A fitted model's guesses

| Formula | Space group | Method | Result |
|---|---|---|---|
| Ba₂CdMgO₂S₂ | P3m1, no. 156 | ML-r2SCAN shifted to the HSE06 gap | α_direct at λ = 589 nm 0 per μm |
| Er₃Ti₃Ga₈ | Immm, no. 71 | ML-r²SCAN | elastic stiffness constant C66 82 GPa |